According to ML-r2SCAN shifted to the HSE06 gap, Ba4CeN4 (Cc) has a birefringence Δn at 589 nm of 0.30.